Estimated by a model fitted to DFT

3C-SiC in F-43m, Au on C's site next to Ga on Si's site by surrogate DFT-HSE06 (remark: shallow levels aren't counted) -> Ec − ε(0/-) 0.75 eV
alpha-quartz silicon(IV) oxide in P3221, no. 154, Li_{i}-F_{O} complex by ML-estimated DFT-HSE06 (remark: shallow levels aren't counted) -> Ec − ε(2+/0) 4.03 eV
monoclinic zirconium(IV) oxide in P21/c, no. 14, P_{O}-Ag_{Zr} complex by ML-DFT-HSE06 -> association energy ((Ag_{Zr}–P_{O})′′′′ from Ag_{Zr}′′′ + P_{O}′, positive means attraction) 0.01 eV
alpha-Al2O3 in R-3c, La on Al's site next to Li on Al's site by ML-predicted DFT-HSE06 -> association energy ((La_{Al}–Li_{Al})′′ from La_{Al}^× + Li_{Al}′′, positive means attraction) 0.29 eV
zircon-type hafnium(IV) silicate, Cu_{Hf}-As_{O} complex by estimated DFT-HSE06 -> association energy ((As_{O}–Cu_{Hf})′′′′ from As_{O}′ + Cu_{Hf}′′′, positive means attraction) -0.37 eV
c-elemental silicon, Na_{i}-C_{i} complex by ML-predicted DFT-HSE06 -> association energy ((C_{i}–Na_{i})^• from C_{i}^× + Na_{i}^•, positive means attraction) 0.64 eV
hafnium(IV) oxide in Pca21, no. 29, Sr_{Hf}-Ni_{Hf} complex by surrogate DFT-HSE06 (remark: shallow levels aren't counted) -> Ec − ε(-/2-) 4.55 eV
β-gallium sesquioxide, O_{i}-Zn_{Ga} complex by surrogate DFT-HSE06 -> association energy ((Zn_{Ga}–O_{i})^• from Zn_{Ga}^× + O_{i}^•, positive means attraction) 0.64 eV